Q: What does ML-r²SCAN give for amorphous Al2O3 with a Tc metal gate (remark: a learned potential made the glass; this method failed a lab check)?
A: The WF_eff is 4.22 eV.

Task: estimate the ML-r²SCAN result for amorphous HfO2 with a TlNb metal gate (remark: a learned potential made the glass; this method failed a lab check).
Answer: WF_eff 3.97 eV

Q: What does ML-r²SCAN give for amorphous Al2O3 with a Co3Au metal gate, interfacial oxygen 7 nm⁻² (remark: a learned potential made the glass; this method failed a lab check)?
A: The WF_eff is 5.89 eV.

Task: estimate the ML-r²SCAN result for amorphous ZrO2 with a crystalline Ta3Ni metal gate, interfacial oxygen 2 nm⁻² (remark: a learned potential made the glass; this method failed a lab check).
Answer: WF_eff 3.79 eV